# Output of a DFT surrogate

| crystal | symmetry | method | r2SCAN band gap without spin-orbit coupling [eV] |
|---|---|---|---|
| LaGaTeO₆ | P312 | ML-r2SCAN | 4.14 |
| SrB₂S₄ | P2₁/c | ML-r2SCAN | 3.25 |
| MgHf(SO₄)₃ | R3c | ML-r2SCAN | 5.52 |
| CaRuSiSe5 | P21 | ML-r2SCAN | 0.89 |